{"compound": "LiTl2VCl6", "space_group": "C2/m", "method": "ML-r²SCAN+U+rVV10", "average electron effective mass [m₀]": 11.1}
{"compound": "Cs3Cr2Br9", "space_group": "P63/mmc, hexagonal", "method": "ML-r²SCAN+U+rVV10", "average electron effective mass [m₀]": 4.1}
{"compound": "Rb3Sc3PoSe5", "space_group": "Cm, monoclinic", "method": "ML-r2SCAN meta-GGA", "average electron effective mass [m₀]": 0.92}
{"compound": "Cs2ZrSe3", "space_group": "C2/c, monoclinic", "method": "ML-r²SCAN+rVV10", "average electron effective mass [m₀]": 1.17}
{"compound": "Hf6OsMo11O48", "space_group": "Cm, monoclinic", "method": "ML-r²SCAN+rVV10", "average electron effective mass [m₀]": 4.7}
{"compound": "strontium orthoborate", "space_group": "R-3c, rhombohedral", "method": "ML-r²SCAN+rVV10", "average electron effective mass [m₀]": 0.49}
{"compound": "Ba4Bi2O9", "space_group": "P-1, triclinic", "method": "ML-r2SCAN meta-GGA", "average electron effective mass [m₀]": 0.63}
{"compound": "Rb3NaPoSe3", "space_group": "R3m, rhombohedral", "method": "ML-r²SCAN+rVV10", "average electron effective mass [m₀]": 0.45}
{"compound": "ordered LiAl0.5Ga0.5TeS", "space_group": "P21, monoclinic", "method": "ML-r²SCAN+rVV10", "average electron effective mass [m₀]": 0.58}
{"compound": "K2PaNbV4O16", "space_group": "P-1", "method": "ML-r2SCAN meta-GGA", "average electron effective mass [m₀]": 4.4}
{"compound": "CsCdAsBr6", "space_group": "P312, trigonal", "method": "ML-r²SCAN+rVV10", "average electron effective mass [m₀]": 1.49}
{"compound": "KPbF5", "space_group": "Imma, orthorhombic", "method": "ML-r2SCAN meta-GGA", "average electron effective mass [m₀]": 0.98}
{"compound": "La9Y2Mn2S2O27", "space_group": "I-4m2, tetragonal", "method": "ML-r2SCAN meta-GGA", "average electron effective mass [m₀]": 7.9}
{"compound": "YP5S14", "space_group": "C2/c, monoclinic", "method": "ML-r2SCAN meta-GGA", "average electron effective mass [m₀]": 2.72}
{"compound": "Cs4OsO4", "space_group": "I4/m", "method": "ML-r2SCAN meta-GGA", "average electron effective mass [m₀]": 16.0}
{"compound": "Ca3Sc2Mo2O12", "space_group": "Pm", "method": "ML-r²SCAN+U", "average electron effective mass [m₀]": 1.53}
{"compound": "AgCd3InS5", "space_group": "P1, triclinic", "method": "ML-r²SCAN+rVV10", "average electron effective mass [m₀]": 0.168}
{"compound": "Ba8CoTa6O24", "space_group": "P-3m1", "method": "ML-r²SCAN+U", "average electron effective mass [m₀]": 1.47}
{"compound": "Tl4Ti4OBr12", "space_group": "C2/m, monoclinic", "method": "ML-r²SCAN+U+rVV10", "average electron effective mass [m₀]": 10.3}
{"compound": "La[B(OH)4](SO4)·H2O", "space_group": "P-1", "method": "ML-r²SCAN+rVV10", "average electron effective mass [m₀]": 25.4}
{"compound": "Ba2CdWO6", "space_group": "P21/c, monoclinic", "method": "ML-r2SCAN meta-GGA", "average electron effective mass [m₀]": 2.18}
{"compound": "MnInGaF6", "space_group": "P312, trigonal", "method": "ML-r²SCAN+U", "average electron effective mass [m₀]": 0.71}
{"compound": "HfZr2O6", "space_group": "C2/c, monoclinic", "method": "ML-r²SCAN+rVV10, without spin-orbit coupling, over all directions", "average electron effective mass [m₀]": 2.34}
{"compound": "V5O4(CoO3)2", "space_group": "P21212, orthorhombic", "method": "ML-r²SCAN+U", "average electron effective mass [m₀]": 8.6}
{"compound": "C16H14O4S2", "space_group": "P-1, triclinic", "method": "ML-r²SCAN+rVV10", "average electron effective mass [m₀]": 4.3}
{"compound": "Rb2Cd8Si5Sb2H2", "space_group": "Immm, orthorhombic", "method": "ML-r²SCAN+rVV10", "average electron effective mass [m₀]": 0.241}
{"compound": "Cs3Rb7Tl2Sb3F21", "space_group": "C2/c, monoclinic", "method": "ML-r2SCAN meta-GGA", "average electron effective mass [m₀]": 1.94}
{"compound": "KCr2SbO8", "space_group": "P-1, triclinic", "method": "ML-r2SCAN meta-GGA", "average electron effective mass [m₀]": 5.4}
{"compound": "CaSn(CO3)2", "space_group": "P21212, orthorhombic", "method": "ML-r2SCAN meta-GGA", "average electron effective mass [m₀]": 2.21}
{"compound": "RaMg5P4", "space_group": "P4/mmm, tetragonal", "method": "ML-r²SCAN+rVV10", "average electron effective mass [m₀]": 0.36}
{"compound": "Bi3InTe6", "space_group": "Cmc21, orthorhombic", "method": "ML-r²SCAN+rVV10", "average electron effective mass [m₀]": 0.245}
{"compound": "ordered Ba2Sr1.5Ca0.5As2O", "space_group": "P-1, triclinic", "method": "ML-r2SCAN meta-GGA", "average electron effective mass [m₀]": 0.38}